LiBiW2O8 (10-10) surface (P63/mmc, #194), from the bulk band edges by ML-DFT-r2SCAN -> electron affinity 4.31 eV
CuNiO2 (0 0 1) surface (C2/c, #15), from the bulk band edges by ML-DFT-r2SCAN -> electron affinity 3.87 eV
In2SbAs (1 0 1) surface (I-42d, #122), from the bulk band edges by ML-DFT-HSE06 -> electron affinity 4.51 eV
Ba2HfGeN4 (1 1 1) surface (P2/m, #10), from the bulk band edges by ML-DFT-r2SCAN -> electron affinity 1.73 eV
CaTiGeO5 (C2/c), (110) surface, from the bulk band edges by ML-DFT-r2SCAN -> electron affinity 4.36 eV
Co(C4H6Ga8)(Ga3)2 (0 1 0) surface (P-1, #2), from the bulk band edges by ML-r2SCAN+rVV10 -> electron affinity 3.75 eV
K2Cu2Si4O11 (0 1 -1) surface (P-1, #2), from the bulk band edges by ML-DFT-r2SCAN -> electron affinity 3.45 eV
Ba8Ti3Be2O16 (1 0 0) surface (P213, #198), from the bulk band edges by ML-DFT-r2SCAN -> electron affinity 0.39 eV
Li3Hf(PO4)(P2O7) (R3m, #160), (01-18) facet, from the bulk band edges by ML-DFT-HSE06 -> electron affinity 1.68 eV
InGaSb2 (0 0 1) surface (P-4m2, #115), from the bulk band edges by ML-r2SCAN+rVV10 -> electron affinity 4.32 eV
NaGaTeSe (Cc), (11-2) surface, from the bulk band edges by ML-r2SCAN+rVV10 -> electron affinity 3.29 eV
CaZr2O2(NbO4)2 (1 0 -2) surface (P21/c, #14), from the bulk band edges by ML-DFT-HSE06 -> electron affinity 3.28 eV
Zn9Sb2As4 (0 1 -1) surface (P1, #1), from the bulk band edges by ML-DFT-HSE06 -> electron affinity 4.10 eV
Gd2Ge2O7 (gadolinium pyrogermanate) (P-1, #2), (0 1 -1) facet, from the bulk band edges by ML-DFT-HSE06 -> electron affinity 2.61 eV
Ba5VSb2O13 (P-3m1), (0001) surface, from the bulk band edges by ML-DFT-HSE06 -> electron affinity 2.98 eV
In3ScSb4 (1 0 1) surface (I-42m, #121), from the bulk band edges by ML-r2SCAN+rVV10 -> electron affinity 3.95 eV